Estimates for ideal, clean interfaces

Within estimated r2SCAN+rVV10, hexagonal magnesium(0001)/tetragonal zinc cyanamide (110) (remark: this method failed a lab check: work of separation) is found to have a work per unit area to separate the interface into two free surfaces of 0.6 J/m^2.